Approximate values: calculated results with some random noise added.

Approximate r²SCAN (Ansatz, on VASP's structure) | the P dopant occupying Si site 2 in layer 2 of an amorphous Ti0.50(Si,Ge)0.50 contact to Si0.5Ge0.5 (2 Ge and 2 Si nearest neighbors, sample 12) | segregation energy from the bulk | -0.52 eV
In approximate r²SCAN (VASP, unrelaxed), the segregation energy from the bulk associated with Se for Si in plane 1 (site 2, with 2 Ti and 3 Si as neighbours) at a contact of amorphous Ti0.50Si0.50 on Si, sample 13 is -1.24 eV.
Density functional theory with approximate HSE06 + spin-orbit coupling puts the segregation energy from the bulk for P for Si in plane 4 (site 1, with 3 Ge and 1 Si as neighbours) at a contact of amorphous Ti0.50(Si,Ge)0.50 on Si0.5Ge0.5, sample 7 at -0.4 eV.
According to approximate HSE06 + spin-orbit coupling, the segregation energy from the bulk for the P-doped a-Co0.50Si0.50/Si contact (sample 2, dopant on Si site 1 in the film, coordination 1 Co + 4 Si) equals about -1.03 eV.
Using approximate r²SCAN (VASP, unrelaxed), we find that the segregation energy from the bulk for the P dopant occupying Si site 1 in layer 3 of an amorphous Ti0.50(Si,Ge)0.50 contact to Si0.5Ge0.5 (2 Ge and 2 Si nearest neighbors, sample 1) is -0.3 eV.
